Surrogate-model predictions for real and hypothetical materials

bilayer Nb2TcS2 by ML-r2SCAN+rVV10 (remark: this method failed a lab check) => interfacial work of separation 0.43 J m⁻²
VI2 (2L) by ML-r2SCAN+rVV10 (remark: this method failed a lab check) => interfacial work of separation 0.21 J m⁻²
LiAlBr4O12 (2L) by ML-r2SCAN+rVV10 (remark: this method failed a lab check) => interfacial work of separation 0.47 J m⁻²
bilayer Zn(FeP)2 by ML-r2SCAN+rVV10 (remark: this method failed a lab check) => interfacial work of separation 0.43 J m⁻²
bilayer Li2WS4 by ML-r2SCAN+rVV10 (remark: this method failed a lab check) => interfacial work of separation 0.18 J m⁻²
YPS4 (2L) by ML-r2SCAN+rVV10 (remark: this method failed a lab check) => interfacial work of separation 0.22 J m⁻²
bilayer TiOBr by ML-r2SCAN+rVV10 (remark: this method failed a lab check) => interfacial work of separation 0.23 J m⁻²
MoCdSO6 (2L) by ML-r2SCAN+rVV10 (remark: this method failed a lab check) => interfacial work of separation 0.45 J m⁻²
LiIO2 (2L) by ML-r2SCAN+rVV10 (remark: this method failed a lab check) => interfacial work of separation 0.42 J m⁻²
Na2Sn(OH)6 (2L) by ML-r2SCAN+rVV10 (remark: this method failed a lab check) => interfacial work of separation 0.43 J m⁻²
MnGeTe3 (2L) by ML-r2SCAN+rVV10 (remark: this method failed a lab check) => interfacial work of separation 0.33 J m⁻²
CaHF (2L) by ML-r2SCAN+rVV10 (remark: this method failed a lab check) => interfacial work of separation 0.43 J m⁻²
bilayer Cu2SnTe4 by ML-r2SCAN+rVV10 (remark: this method failed a lab check) => interfacial work of separation 0.38 J m⁻²
TiTeS (2L) by ML-r2SCAN+rVV10 (remark: this method failed a lab check) => interfacial work of separation 0.32 J m⁻²
bilayer MoCdTeO6 by ML-r2SCAN+rVV10 (remark: this method failed a lab check) => interfacial work of separation 0.55 J m⁻²
In2Ge2O5(OH)4 (2L) by ML-r2SCAN+rVV10 (remark: this method failed a lab check) => interfacial work of separation 0.44 J m⁻²
Au2S5 (2L) by ML-r2SCAN+rVV10 (remark: this method failed a lab check) => interfacial work of separation 0.31 J m⁻²
MnS (2L) by ML-r2SCAN+rVV10 (remark: this method failed a lab check) => interfacial work of separation 0.38 J m⁻²
Pt2AsP2 (2L) by ML-r2SCAN+rVV10 (remark: this method failed a lab check) => interfacial work of separation 0.50 J m⁻²
YCBr (2L) by ML-r2SCAN+rVV10 (remark: this method failed a lab check) => interfacial work of separation 0.23 J m⁻²
bilayer SnAs by ML-r2SCAN+rVV10 (remark: this method failed a lab check) => interfacial work of separation 0.36 J m⁻²
NaGeAsO3F(OH) (2L) by ML-r2SCAN+rVV10 (remark: this method failed a lab check) => interfacial work of separation 0.45 J m⁻²
bilayer CdTeO3(H2O) by ML-r2SCAN+rVV10 (remark: this method failed a lab check) => interfacial work of separation 0.35 J m⁻²
CrOCl (2L) by ML-r2SCAN+rVV10 (remark: this method failed a lab check) => interfacial work of separation 0.24 J m⁻²
ScSiSe3 (2L) by ML-r2SCAN+rVV10 (remark: this method failed a lab check) => interfacial work of separation 0.26 J m⁻²
bilayer Sr3Ge2O5(OH)4 (space group 185) by ML-r2SCAN+rVV10 (remark: this method failed a lab check) => interfacial work of separation 0.42 J m⁻²
Ta2NS2 (2L) by ML-r2SCAN+rVV10 (remark: this method failed a lab check) => interfacial work of separation 0.37 J m⁻²
bilayer HfNI by ML-r2SCAN+rVV10 (remark: this method failed a lab check) => interfacial work of separation 0.28 J m⁻²
PdSeO3 (2L) by ML-r2SCAN+rVV10 (remark: this method failed a lab check) => interfacial work of separation 0.41 J m⁻²
TaBr3 (2L) by ML-r2SCAN+rVV10 (remark: this method failed a lab check) => interfacial work of separation 0.22 J m⁻²
HgBi2Te4 (2L) by ML-r2SCAN+rVV10 (remark: this method failed a lab check) => interfacial work of separation 0.33 J m⁻²
Nb2CS2 (2L) by ML-r2SCAN+rVV10 (remark: this method failed a lab check) => interfacial work of separation 0.38 J m⁻²